{"formula": "RbHf2(PO4)3", "sg": "R-3c", "xc": "ML-DFT (r2SCAN)", "static ε_r": 9}
{"formula": "Ge4Se3Te", "sg": "P-1", "xc": "ML-r2SCAN and r2SCAN+rVV10", "static ε_r": 25}